Within ML-r²SCAN+rVV10 with HSE06 band edges, Cu vacancy in CuGa3P2Te2 (P-4m2) (remark: further charges may be stable) is found to have an E(0/−1) - E_VBM of 0.05 eV.

The (10-14) facet of Nb2V3W intermetallic (R-3m, no. 166) was studied in ML-r²SCAN, where its surface formation energy equals 3.14 J/m^2.

YAgSn (Immm) was studied in ML-r²SCAN, where its modulus of rigidity equals 42.5 GPa.

SrHf(InO3)2 (R-3, no. 148) was studied in ML-r²SCAN, where its optical dielectric constant calculated with r2SCAN equals 3.70.

Within ML-r²SCAN+rVV10 with HSE06 band edges, Au(100) [Fm-3m]/CaPdF6(01-12) [R-3] (remark: this method failed a lab check) is found to have an n-type SBH of 0.72 eV.

Sc on As's site in ScAsO4 (P2/c) (in the growth that favours it most) was studied in ML-r²SCAN with HSE06 band edges (remark: further charges may be stable), where its defect formation enthalpy with the Fermi energy at midgap equals 1.88 eV.

Within ML-r²SCAN+rVV10 with HSE06 band edges, In vacancy in Bi3InBa2Se8 (C2/m) (in the growth that favours it most) (remark: further charges may be stable) is found to have a defect formation enthalpy with the Fermi energy at midgap of 1.27 eV.

HfCrAl5 intermetallic (P4/mmm, no. 123) was studied in ML-r²SCAN, where its Drude plasma energy ħΩ_p equals 4.43 eV.